Surrogate-model predictions

At the ML-r²SCAN+rVV10 level, P63/mmc Al5C3N(0001) on Fdd2 PtF4(110) shows a work per unit area to separate the interface into two free surfaces of 1.8 J/m^2.
At the ML-r²SCAN+rVV10 level, a Ho (0001)/Mo5Si3 (101) stack shows a work per unit area to separate the interface into two free surfaces of 3.6 J/m^2.